Estimates, from a fitted model

For each compound: ML-estimated Young's modulus E [GPa]; ML-estimated bulk modulus [GPa]; ML-estimated volume per atom V₀ [Å³]; ML-estimated Debye θ [K]; ML-estimated heat of formation [eV/atom]
AlSc₆SiC₄: 210 120 14.92 640 -0.79
YAgGe: 140 90 20.4 340 -0.70
Fm-3m Ti0.8Ni0.2C0.91: 370 240 10.04 820 -0.74
BaSm2Al2O7: 240 160 12.22 530 -3.63
Ti-Sn-Ni compound Ti₂.₄₉Sn₀.₅₁Ni₂: 150 150 14.67 360 -0.45
Yb-Ce-Ni-Ga compound Yb₀.₉₂Ce₀.₀₈Ni₃Ga₉.₂₃: 130 100 15.83 330 -0.42
GdNi₄As₂ (gadolinium nickel arsenide): 150 140 14.34 330 -0.65
La3.2Pr0.8Mn2Mg0.94Ge4: 100 70 23.6 270 -0.75
Ti0.84W0.16C: 490 260 10.34 800 -0.86
Mn₂InB₂ (manganese indium boride): 200 110 10.99 460 -0.24
Dy-Yb compound Dy₀.₃Yb₀.₇: 28 19 39.0 120 -0.04
Nb₂SnN (niobium tin nitride): 190 190 15.16 340 -0.72
Y5TiN6: 320 180 13.43 600 -1.91
Ta-Al-Fe-Co compound Ta₀.₅₄Al₀.₁₆Fe₀.₀₆Co₀.₂₄ (R3̄m): 220 210 15.24 310 -0.26
AlCo₄SiTi₆: 200 160 14.00 460 -0.54
CuNiGe (copper nickel germanide): 140 150 12.44 350 -0.19
SbH₂: 16 10 17.53 180 0.19
Er₀.₆₆₇Bi₀.₀₃₃₄Yb₀.₆₃₃₇Lu₀.₆₆₇Si₂O₇: 190 150 12.66 470 -3.51
Fe-Co compound Fe₀.₄Co₀.₆: 210 180 11.59 460 -0.10
Sm₂Hf₂O₇ (samarium hafnium oxide): 240 180 13.51 460 -3.84
Cr₂Zr₃N₆: 330 220 10.82 580 -1.37
Ca₀.₇₇Yb₀.₂₃B₆ (calcium ytterbium boride): 220 160 9.99 770 -0.43
Gd-Ni-Cu compound GdNi₄.₄₁Cu₀.₅₉: 170 140 13.67 350 -0.28
Zr0.85Ti0.15C0.96: 410 220 12.83 720 -1.05